All values below are estimates from a machine-learned model of what the named method would give, not calculations or measurements. Some random noise has been added.

Going by surrogate r2SCAN, the work of adhesion (energy per area to part the interface into relaxed surfaces, leaving the impurity where the energy is lower) for the Mo (110)/La$_2$SiO$_5$ (100) stack with Al at a dose of 1.2e15 cm^-2 between the layers (remark: not checked against measurements) should be 0.93 J m⁻².
At the surrogate r2SCAN level, the work of separation for an interface holding P impurities at 1.0e15 cm⁻² between Al (001) and C54-type TiSi$_2$ (111) (remark: not checked against measurements) is 0.8 J m⁻².
According to surrogate HSE06, the interstitial trapping energy (energy before capture minus energy after, neutral charge states throughout) for the W_i defect attached to a vacancy with four Zn on neighbouring lattice sites in diamond-cubic Ge (Fd-3m) equals about 2.2 eV.
Property: relaxed film-substrate work of separation; system: an overlayer of Sn (100) on KCl (001) with 5.1e14 atoms/cm² of F at the buried interface (remark: not checked against measurements); surrogate r2SCAN value: 0.10 J m⁻².
Modelling the Au-on-Mo substitution and C on the Mo sublattice side by side in ML MoS$_2$ with surrogate HSE06, one finds that the neutral binding energy (referenced to the two isolated neutral defects, positive if pairing is favoured) is 1.48 eV.
The surrogate HSE06 prediction for the interstitial detachment energy (cost of moving the added interstitial far from the cluster, all species neutral) of a vacant site bordered by four Al in substitutional positions in diamond cubic elemental silicon (#227) with interstitial Sc attached is about 1.2 eV.
If you need the dopant segregation energy (best interface site relative to the semiconductor interior, negative if the interface is preferred) for Mg at a site normally held by Ge at the Ge (111) face beneath a layer of MoSi$_2$ (remark: an idealized interface), surrogate r2SCAN gives -1.40 eV.
For the a-Ho$_{0.7}$Si$_{0.3}$O$_{1.41}$N$_{0.16}$/Ge (001) heterointerface hosting substitutional N (remark: an idealized interface; a learned potential made the glass), the best-site segregation energy (interface minus semiconductor interior) expected from surrogate r2SCAN is about -0.9 eV.
Surrogate r2SCAN | a-Hf$_{0.5}$Zr$_{0.5}$O$_{1.45}$N$_{0.36}$ on Si (001) with interstitial Nb at the interface (remark: an idealized interface; a learned potential made the glass) | interfacial segregation energy | about -1.9 eV
Surrogate HSE06 predicts the association energy (neutral defects, positive = bound) for boron-site molybdenum next to the copper interstitial in zinc-blende boron nitride to be 0.1 eV.
The surrogate HSE06 functional places the binding energy E_b (positive means attraction) for neutral defects for Ni on Si's site next to Sb on Ge's site in zinc-blende SiGe (F-43m, an ordered alloy) at about 1.73 eV.
When H on Si's site next to Mo on Si's site in diamond cubic Si (Fd-3m) is treated with surrogate HSE06, the E_bind (energy cost of separating the pair) for neutral defects is about 2.36 eV.
Note on a nitrogen atom occupying an oxygen lattice site paired with interstitial titanium in rhombohedral perovskite LaAlO3: association energy (energy cost of separating the pair) for neutral defects with surrogate HSE06 is 4.17 eV.
Question: For the Fe<sub>Hf</sub>–F<sub>i</sub> pair in ordered Hf<sub>0.5</sub>Zr<sub>0.5</sub>O<sub>2</sub> (Pc, ordered alloy phase), what is the binding energy of the complex (neutral defects, energy cost of separating the pair) in surrogate HSE06? Answer: 1.4 eV.
